Output of a DFT surrogate for possibly hypothetical materials (not simulated directly):

With ML-r2SCAN+SOC, we obtain for C21H15NAg2 (P-1) a magnitude of the valence-band spin splitting of 0.00 meV.